{"formula": "La3YZn2B2Pt12", "sg": "P42/mmc", "xc": "ML-r²SCAN", "Debye temperature TD [K]": 258}
{"formula": "tantalum nitride (10-10) (P-6m2)/perovskite praseodymium scandate (101) interface", "xc": "ML-r2SCAN+rVV10", "interface dipole potential [eV]": 2.44}
{"formula": "rhombohedral Ta6Ti6GaGe (tantalum titanium gallium germanide)", "sg": "R-3m", "xc": "ML-r²SCAN", "reflectance at 633 nm [%]": 56.9}
{"formula": "orthorhombic Sc3Si4As2Ru7", "sg": "Pmma", "xc": "ML-r²SCAN", "phonon free energy at 600 K [meV per atom]": -109}
{"formula": "ZrTi2Pd9", "sg": "P4/mmm", "xc": "ML-r²SCAN", "maximum plasma frequency [eV]": 2.28}
{"formula": "triclinic Ca3Ti2SnN6 (calcium titanium tin nitride)", "sg": "P-1", "xc": "ML-r²SCAN", "dE_g/dP [meV/GPa]": 8}
{"formula": "tetragonal CaAgMgF6 (calcium silver magnesium fluoride)", "sg": "P42nm", "xc": "ML-r²SCAN", "m*_DOS (electrons) [m_e]": 17.8}
{"formula": "tetragonal Fe8Co3Pt intermetallic", "sg": "I4/mmm", "xc": "ML-r²SCAN", "reflectance at 450 nm [%]": 52.7}
{"formula": "rhombohedral K2NaYI6 (potassium sodium yttrium iodide)", "sg": "R3", "xc": "ML-r2SCAN+SOC", "conduction-electron spin splitting [meV]": 1.4}
{"formula": "orthorhombic BaEuMg2ScSi3", "sg": "Pnma", "xc": "ML-r²SCAN", "Young's modulus [GPa]": 92}
{"formula": "triclinic Na3MoO4(IO3)", "sg": "P-1", "case": "at 300 K", "xc": "ML-r2SCAN+U", "phonon thermal conductivity [W/m·K]": 1.19}
{"formula": "calciotantite (CaTa4O11)", "case": "Fe interstitial defect", "xc": "ML-r2SCAN, against HSE06's band edges", "min(ET − EV, EC − ET) for the deepest defect level [eV]": 2.07}
{"formula": "rock-salt potassium hydride (100) with a tetragonal strontium peroxide (001) overlayer, fit 2", "xc": "ML-r2SCAN+rVV10 with HSE06 band edges", "conduction-band edge of SrO2 above that of KH [eV]": -0.57}
{"formula": "rhombohedral Zr3Al4C6 (zirconium aluminum carbide)", "sg": "R-3m", "xc": "ML-r²SCAN", "minimum unscreened ħω_p over polarizations [eV]": 0.85}
{"formula": "hexagonal Ca6RhGa2 intermetallic", "sg": "P-62m", "xc": "ML-r²SCAN", "Young's modulus [GPa]": 46.3}
{"formula": "CoGaGe", "sg": "Fddd", "xc": "ML-r²SCAN", "incompressibility K [GPa]": 132}
{"formula": "NiAl(110) on Al-ended V2AlC(0001) (211 MAX structure)", "xc": "ML-r2SCAN+rVV10", "remark": "this method failed a lab check", "min(W_sep, 2γ_metal) [J/m²]": 3.03}
{"formula": "orthorhombic Ba2IrHO3", "sg": "Immm", "xc": "ML-r2SCAN+U", "dE_g/dP [meV/GPa]": 6}
{"formula": "P4132 Nb3Al2C(100) on I222 Ag2BaSnSe4(001)", "xc": "ML-r2SCAN+rVV10", "interface dipole potential [eV]": -0.71}
{"formula": "tetragonal Mg5Rh2Fe intermetallic", "sg": "I4/mmm", "xc": "ML-r²SCAN", "CIE 1976 lightness": 81.5}
{"formula": "NdCuO3", "sg": "Imma", "xc": "ML-r2SCAN+U", "remark": "4f moments left out", "lowest energy among non-FM spin configurations, referenced to FM [meV per magnetic atom]": -118}
{"formula": "orthorhombic LaLu2ScTe6 (lanthanum lutetium scandium telluride)", "sg": "Cmc21", "xc": "ML-r²SCAN", "h⁺ polaron binding energy [meV]": 19.9}
{"formula": "orthorhombic Cs3NaSi8W4", "sg": "Ama2", "xc": "ML-r²SCAN", "ε2^inter(1 eV)": 10.9}
{"formula": "monoclinic Cu2Ga2Te3S", "sg": "C2", "case": "N-for-S substitution", "xc": "ML-r2SCAN+rVV10 with HSE06 band edges", "remark": "further charges may be stable", "acceptor level (-/0) below Ec [eV]": 1.43}